Surrogate-model predictions for materials that may not exist (not simulated directly)

At the ML-HSE06 level, FeGaIrO6 (No. 163) shows an optical permittivity ε_opt of 9.9.
At the ML-r²SCAN+U and HSE06 level, Al4V2O11 (No. 2) shows an optical permittivity ε_opt of 3.40.
At the ML-HSE06 level, SrAg2V4O12 (No. 125) shows an optical permittivity ε_opt of 3.88.
According to ML-HSE06, LiCdAsO4 (No. 74) has an optical permittivity ε_opt of 3.23.